Si0.71875Ge0.28125/Ge on Si0.6875Ge0.3125(001) by ML-HSE06 with spin–orbit coupling (remark: this method failed a lab check) → electron barrier from the first layer into the second 0.36 eV